Crystal, Symmetry, System, Functional, Remark, Result
Cu3Au (111) bonded to KCl (110) (rock salt type), -, -, ML-r2SCAN+rVV10, this method failed a lab check, separation work 0.4 J/m^2
HfThV4Hg2O16, R3c, "thorium-on-vanadium antisite, under the most favorable growth conditions for the defect", ML-r2SCAN with HSE06 band edges, further charges may be stable, defect formation enthalpy with the Fermi energy at midgap 2.9 eV
PbSrCu2S2F2, P4mm, -, ML-HSE, -, estimated bandgap 2.2 eV
Ti2VBi, P4_2/mmc, -, ML-GGA-PBEsol, -, estimated bandgap 0.0 eV